## CoAl(110)/bixbyite-type Sc2O3(110) interface
ML-r2SCAN+rVV10 results
remark: this method failed a lab check
separation work: 1.27 J m-2

## Pt3Sn(111)/BN(0001) (layered boron nitride type) interface
ML-r2SCAN+rVV10 results
remark: this method failed a lab check
separation work: 0.47 J m-2

## CoAl(110)/ZrO2(101) (tetragonal zirconia type) interface
ML-r2SCAN+rVV10 results
remark: this method failed a lab check
separation work: 1.35 J m-2

## Fe(110)/O-terminated delafossite-type PtCoO2(0001) interface
ML-r2SCAN+rVV10 results
remark: this method failed a lab check
separation work: 4.09 J m-2